Machine-learning estimates, not calculations

cubic ZrO2(111) on NaMgAs(001) by ML-predicted r2SCAN+rVV10 => ideal work of separation (W_sep) 0.46 J/m2
Be(0001)/CaMoO4(001) interface by ML-predicted r2SCAN+rVV10 (remark: this method failed a lab check: a work of adhesion's change between two substrates) => separation work 0.51 J/m2
Hf5Ge3(10-10) on Mg2NF(001) by ML-predicted r2SCAN+rVV10 (remark: this method failed a lab check: work of separation) => ideal work of separation (W_sep) 1.64 J/m2
Ba3SnO(100) on LaGaO3(100) by ML-predicted r2SCAN+rVV10 (remark: this method failed a lab check: work of separation) => ideal work of separation (W_sep) 1.41 J/m2